# Output of a DFT surrogate for materials that may not exist (not calculations)

| Crystal | Space group | System | Method | Remark | Result |
|---|---|---|---|---|---|
| amorphous Si1O0.44P1.04 on Ga2AsP | - | - | ML-r²SCAN with hybrid band edges | a learned potential made the glass; this method failed a lab check | electron barrier 0.99 eV |
| hexagonal CaLa12Y12Co12Bi | P6_3/mmc | Bi–Co antisite pair, charge: 0 | ML-r2SCAN | - | energy to exchange two nearby atoms 1.26 eV |
| a-Si-Al-P-O (cation ratio Si:Al:P = 81:12:7) | - | - | ML-r²SCAN+rVV10 | a learned potential made the glass | density 2.27 g/cm³ |
| MgSiO3 | R-3c | - | ML-r2SCAN | - | electronic permittivity by r2SCAN 3.13 |
| Al0.5625Ga0.4375As0.5Sb0.5/In0.375Ga0.625As0.5625P0.4375 on a (001) InP substrate | - | - | ML-HSE06 + SOC | this method failed a lab check | electron barrier from the first layer into the second -0.77 eV |
| cubic HfB (hafnium monoboride) | Fm-3m | (110)-oriented surface | ML-r2SCAN | - | surface energy 2.24 J/m² |
| triclinic W5Re2O22 | P-1 | - | ML-r²SCAN+U | - | predicted band gap 2.01 eV |
| tetragonal AgTe2Se | I4/mmm | - | ML-PBEsol | - | resistivity at 300 K 23.0 μΩ cm |